# Learned estimates of DFT results for real and hypothetical materials (not simulated directly)

formula & space group & method & electron-phonon resistivity at 300 K [micro-ohm cm] \\
\hline
Y2NH2 & P-3m1 & ML-r2SCAN meta-GGA & 21.4 \\